Calculated results with some random noise added

formula, symmetry, system, theory, remark, result
monoclinic HfO2, P21/c, Si on Hf's site next to Y on Hf's site, approximate hybrid DFT (HSE06), some electrons of Si_Hf–Y_Hf(-2) may be the host's own, transition level above valence band (-1/-2) 5.18 eV
HfZrO4, Pc, "F on O's site next to Si on Hf's site, an ordered alloy", approximate hybrid DFT (HSE06), some electrons of F_O–Si_Hf(-3) may be the host's own; some electrons of F_O–Si_Hf(-5) may be the host's own; F_O–Si_Hf(-5) may not be converged, transition level above valence band (-3/-5) 5.41 eV